Surrogate-model predictions

surrogate r2SCAN+rVV10 predicts that dititanium carbide (111) on CaSnF6 (01-12) (remark: this method failed a lab check: work of separation) has a work of separation W_sep of 4.12 J/m2.
surrogate r2SCAN+rVV10 gives V3Sn (100) on iridium oxide (110) a work of separation W_sep of 4.39 J/m2.
surrogate r2SCAN+rVV10 predicts that VRh3 (110) on Gd2BiO2 (103) has a work of separation W_sep of 2.53 J/m2.
surrogate r2SCAN+rVV10 predicts that F-43m BeSe(110) on P21/m Zn3Mo2O9(001) has a work of separation W_sep of 0.7 J/m2.